ML-DFT (r2SCAN) gives a (118) slab of Ba₄SnAs₄ (P4₂/nmc) (from the bulk band edges) an ionization potential of 3.00 eV.
ML-DFT (r2SCAN) predicts that a (110) slab of LuCuHfS₄ (P4₁22) has a surface energy of 0.64 J/m2.
ML-DFT (r2SCAN) predicts that a neutral vanadium monovacancy (v_V) in V₅Pt (C2/m) (V-rich) has a formation energy of 2.56 eV.
ML-DFT (r2SCAN) gives Au₃AgSi₆ (R3̄m) a plasma frequency of 3.31 eV.